# Surrogate-model predictions for materials that may not exist (not calculations)

At the ML-HSE06+SOC level, the junction between ZnO and Mg0.375Cd0.0625Zn0.5625O, pseudomorphic on Cd0.1875Zn0.8125O(10−10) (remark: this method failed a lab check) shows a hole barrier from the first layer into the second of 0.3 eV. At the ML-HSE06+SOC level, In0.25Al0.75P/Cd0.25Mg0.75S on AlAs0.1875P0.8125(001) (remark: this method failed a lab check) shows a hole barrier from the first layer into the second of 1.4 eV. According to ML-HSE06+SOC, the junction between ZnSe and GaAs0.25P0.6875Sb0.0625, pseudomorphic on Al0.375Ga0.625As(001) (remark: this method failed a lab check) has a hole barrier from the first layer into the second of -0.8 eV. At the ML-HSE06+SOC level, the junction between In0.5Al0.5As0.5625P0.4375 and In0.625Ga0.375As0.1875P0.8125, pseudomorphic on InP(001) (remark: this method failed a lab check) shows a hole barrier from the first layer into the second of -0.1 eV. At the ML-HSE06+SOC level, Ge/In0.375Al0.25Ga0.375As0.5625P0.4375 on Si(001) (remark: this method failed a lab check) shows a hole barrier from the first layer into the second of 0.8 eV. At the ML-HSE06+SOC level, the junction between Al0.0625Ga0.9375P and Al0.375Ga0.625As0.0625P0.9375, pseudomorphic on GaAs(001) (remark: this method failed a lab check) shows a hole barrier from the first layer into the second of 0.2 eV. At the ML-HSE06+SOC level, the junction between In0.5625Al0.4375P and In0.1875Al0.8125As0.5Sb0.5, pseudomorphic on InP(001) (remark: this method failed a lab check) shows a hole barrier from the first layer into the second of -0.7 eV. At the ML-HSE06+SOC level, the junction between InAs0.75Sb0.25 and InAs0.125P0.875, pseudomorphic on GaAs0.375Sb0.625(001) (remark: this method failed a lab check) shows a hole barrier from the first layer into the second of 0.8 eV. According to ML-HSE06+SOC, GaAs0.0625P0.8125Sb0.125/GaAs0.8125Sb0.1875 on Al0.9375Ga0.0625P(001) (remark: this method failed a lab check) has a hole barrier from the first layer into the second of -0.5 eV. At the ML-HSE06+SOC level, the junction between Al0.875Ga0.125As and Zn0.1875Mg0.8125Se, pseudomorphic on GaAs(001) (remark: this method failed a lab check) shows a hole barrier from the first layer into the second of 1.3 eV. At the ML-HSE06+SOC level, the junction between GaSb and In0.8125Al0.1875As0.875Sb0.125, pseudomorphic on InAs(001) (remark: this method failed a lab check) shows a hole barrier from the first layer into the second of 0.6 eV. According to ML-HSE06+SOC, Al0.0625Ga0.9375P0.625Sb0.375/Si on GaAs(110) (remark: this method failed a lab check) has a hole barrier from the first layer into the second of 0.3 eV. According to ML-HSE06+SOC, the junction between Hg0.6875Cd0.3125S0.8125Se0.1875 and GaSb, pseudomorphic on CdS(001) (remark: this method failed a lab check) has a hole barrier from the first layer into the second of -1.3 eV. According to ML-HSE06+SOC, the junction between Hg0.4375Cd0.5625S and In0.5Al0.5As0.8125P0.1875, pseudomorphic on GaAs(110) (remark: this method failed a lab check) has a hole barrier from the first layer into the second of -0.7 eV. According to ML-HSE06+SOC, the junction between Al0.875Ga0.125As and In0.4375Ga0.5625P, pseudomorphic on GaAs(001) (remark: this method failed a lab check) has a hole barrier from the first layer into the second of 0.0 eV. At the ML-HSE06+SOC level, Hg0.125Cd0.875S0.125Te0.875/CdTe on CdS0.1875Te0.8125(001) (remark: this method failed a lab check) shows a hole barrier from the first layer into the second of 0.0 eV. According to ML-HSE06+SOC, the junction between Si and Si0.75Ge0.25, pseudomorphic on Si0.375Ge0.625(001) (remark: this method failed a lab check) has a hole barrier from the first layer into the second of -0.1 eV. At the ML-HSE06+SOC level, the junction between GaAs0.4375P0.5625 and Si0.40625Ge0.59375, pseudomorphic on Si(001) (remark: this method failed a lab check) shows a hole barrier from the first layer into the second of -0.5 eV. At the ML-HSE06+SOC level, In0.0625Al0.8125Ga0.125As0.9375Sb0.0625/Al0.5625Ga0.4375P on GaAs0.1875P0.8125(001) (remark: this method failed a lab check) shows a hole barrier from the first layer into the second of 0.7 eV. At the ML-HSE06+SOC level, the junction between In0.9375Ga0.0625As0.6875P0.3125 and Zn0.0625Cd0.9375S0.9375Se0.0625, pseudomorphic on GaAs0.3125Sb0.6875(110) (remark: this method failed a lab check) shows a hole barrier from the first layer into the second of 1.2 eV. According to ML-HSE06+SOC, the junction between MgSe and ScAs, pseudomorphic on MgSe(110) (remark: this method failed a lab check) has a hole barrier from the first layer into the second of -1.7 eV. According to ML-HSE06+SOC, Ge0.9375Sn0.0625/Al0.0625Ga0.9375As on Ge(110) (remark: this method failed a lab check) has a hole barrier from the first layer into the second of 0.8 eV. At the ML-HSE06+SOC level, the junction between InAs and AlP, pseudomorphic on GaSb(110) (remark: this method failed a lab check) shows a hole barrier from the first layer into the second of 0.4 eV. At the ML-HSE06+SOC level, the junction between In0.0625Ga0.9375Sb and In0.375Al0.625Sb, pseudomorphic on InP(001) (remark: this method failed a lab check) shows a hole barrier from the first layer into the second of 0.2 eV. At the ML-HSE06+SOC level, the junction between Cd0.5Mg0.5Te and Hg0.3125Cd0.6875S0.5Te0.5, pseudomorphic on CdTe(110) (remark: this method failed a lab check) shows a hole barrier from the first layer into the second of -0.2 eV. At the ML-HSE06+SOC level, the junction between In0.375Al0.625P0.9375Sb0.0625 and Hg0.375Zn0.625S, pseudomorphic on Ge(110) (remark: this method failed a lab check) shows a hole barrier from the first layer into the second of 0.7 eV. According to ML-HSE06+SOC, Al0.0625Ga0.9375P/AlAs0.8125P0.1875 on Ge(110) (remark: this method failed a lab check) has a hole barrier from the first layer into the second of 0.3 eV. According to ML-HSE06+SOC, In0.75Ga0.25As0.5P0.5/Al0.125Ga0.875Sb on In0.3125Ga0.6875Sb(001) (remark: this method failed a lab check) has a hole barrier from the first layer into the second of -0.4 eV. According to ML-HSE06+SOC, In0.6875Al0.3125P/Al0.6875Ga0.3125As0.5625P0.4375 on GaAs(110) (remark: this method failed a lab check) has a hole barrier from the first layer into the second of 0.0 eV. At the ML-HSE06+SOC level, the junction between In0.9375Ga0.0625As and GaAs0.125Sb0.875, pseudomorphic on InAs(001) (remark: this method failed a lab check) shows a hole barrier from the first layer into the second of -0.5 eV. At the ML-HSE06+SOC level, the junction between Al0.1875Ga0.8125P and AlP, pseudomorphic on GaAs0.1875P0.8125(001) (remark: this method failed a lab check) shows a hole barrier from the first layer into the second of 0.5 eV. At the ML-HSE06+SOC level, the junction between In0.375Al0.625As0.75P0.25 and Si0.28125Ge0.71875, pseudomorphic on Si(001) (remark: this method failed a lab check) shows a hole barrier from the first layer into the second of -0.6 eV.